Machine-learning estimates, not calculations

{"formula": "TiSi2(111) (Fddd)/Sm2O2Se(01-11) (P-3m1) junction", "xc": "ML-estimated r2SCAN+rVV10", "remark": "this method failed a lab check: work of separation", "work of separation [J/m²]": 0.97}
{"formula": "Ac(100) (Fm-3m)/TmIn3(100) (Pm-3m) junction", "xc": "ML-estimated r2SCAN+rVV10", "work of separation [J/m²]": 1.92}
{"formula": "I4/mmm MoSi2(001) on P4/nmm BaHfN2(001)", "xc": "ML-estimated r2SCAN+rVV10", "remark": "this method failed a lab check: work of separation", "work of separation [J/m²]": 0.92}
{"formula": "TaB2(10-11) (P6/mmm)/CdSe(0001)B (P6_3mc) junction", "xc": "ML-estimated r2SCAN+rVV10", "remark": "this method failed a lab check: work of separation", "work of separation [J/m²]": 0.96}